Estimated by a model fitted to DFT

compound  theory  remark  work of separation [J/m²]
film of Fm-3m HfB12 (111) on P4/mmm PdHg (110)  estimated r2SCAN+rVV10  -  2.69
film of P2_12_12_1 Ag2SiO3 (001) on F-43m AlP (110)  estimated r2SCAN+rVV10  -  1.39
film of I4/mmm MoSi2 (001) on P6_3/mmc MoSe2 (0001)  estimated r2SCAN+rVV10  this method failed a lab check: work of separation  0.55
interface between Ga (010) and Zr-terminated orthorhombic perovskite-structured SrZrO3 (101)  estimated r2SCAN+rVV10  this method failed a lab check: a work of adhesion's change between two substrates  0.81
film of Fm-3m Rb2SnCl6 (111) on P6_3/mmc Sc2O2S (0001)  estimated r2SCAN+rVV10  -  0.33
Fm-3m ErAs(100) on P6222 NbSi2(0001)  estimated r2SCAN+rVV10  -  1.89
Pm-3m Ni3Ge(111) on P-3m1 CaCd2As2(0001)  estimated r2SCAN+rVV10  this method failed a lab check: work of separation  1.61
film of Pm-3m ZrRu (111) on P-3m1 Rb2PtC2 (11-20)  estimated r2SCAN+rVV10  this method failed a lab check: work of separation  1.41